Estimates, from a fitted model

# ML-estimated formation enthalpy [eV/atom]; ML-estimated Debye temperature [K]; ML-estimated volume per atom [Å³]
SmCo0.8Fe0.2O2.982 (space group Pnma): -2.63 450 11.02
Ca3Al2H2WO10: -2.83 490 11.58
Sn3PbF14: -2.52 280 14.04
GdIO: -2.96 200 24.6
CsIS3: -0.60 130 33.9
Rb5La2AgI6Cl6: -1.96 140 37.5
NdSb2: -0.94 220 28.3
Ba3Fe2F12: -3.45 300 15.09